Predictions of a model fitted to DFT.

* amorphous Co82B9Zr9: ML-DFT (r2SCAN) (remark: a learned potential made the glass; the modulus is about 15% above a fully relaxed glass's) tensile modulus 151 GPa
* face-centered cubic Pd, isolated Sn impurity: ML-DFT (r2SCAN) solution energy E_sol (elemental solute reference) -2.04 eV
* Cs2MgNp2Te6 (Cmm2): ML-r2SCAN+rVV10 formation energy -1.24 eV atom⁻¹
* Fm-3m ScN(100) on Fm-3m KF(100): ML-r2SCAN+rVV10 (remark: this method failed a lab check) work of separation per unit area 0.46 J m-2
* (10-12)-oriented Cs2TlIBr2 surface (P-3m1): ML-r2SCAN+rVV10 E_surf 0.21 J m-2
* interface of KNbO3 with Sr0.5Pb0.5ZrO3 on a (001) SrHfO3 substrate: an ML model of a dielectric-dependent hybrid + SOC (remark: this method failed a lab check) ΔEc (Sr0.5Pb0.5ZrO3 relative to KNbO3) 2.14 eV
* BeCdGe2P4 (I-4): ML-DFT (r2SCAN) formation energy -0.20 eV atom⁻¹
* SrAu2S4 (I41/a): ML-DFT (r2SCAN) (remark: without LO-TO splitting) highest phonon wavenumber at q = 0 (without LO–TO splitting) 373 1/cm
* BaGaPaO5 (C2/c), neutral Ga vacancy, Ga-rich conditions: ML-DFT (r2SCAN) E_f 8.35 eV
* (110)-oriented Hf2Zn surface (Ibam): an ML model of the study of adsorption in HSE06+D4 (starting from r2SCAN's structures) F adsorption energy (HSE06+D4) -2.74 eV
* Ag2TeSe2S (Cmc21): ML-r2SCAN+rVV10 effective mass of holes 1.40 m0
* NdSc4Mn4Al9Ir (Pmm2): ML-DFT (r2SCAN) (remark: 4f levels left out) predicted bandgap energy 0.00 eV